crystal & space group & functional & remark & result \\
\hline
Nb14VMn & P4/mmm & ML-r2SCAN meta-GGA & - & Drude plasma frequency 5.5 eV \\
(551) Sr2RhH6 surface & Fm-3m & ML-r2SCAN meta-GGA & - & γ_surf 0.6 J/m2 \\
amorphous Au56Ti34Al10 oxide & - & ML-r2SCAN meta-GGA & a learned potential made the glass & low-frequency dielectric constant 19 \\
Sr4Cr2ZrO9 & P321 & ML-r2SCAN meta-GGA & - & CBM effective mass 7 m_0 \\